{"formula": "ZnGa3ON3", "sg": "No. 1", "case": "C_N", "xc": "ML-r2SCAN with HSE06 band edges", "remark": "further charges may be stable", "transition level ε(+/0) measured from the VBM [eV]": 0.30}
{"formula": "BaGe2O5", "sg": "No. 64", "case": "H_i", "xc": "ML-HSE06 hybrid DFT", "remark": "further charges may be stable", "transition level ε(+/0) measured from the VBM [eV]": 3.86}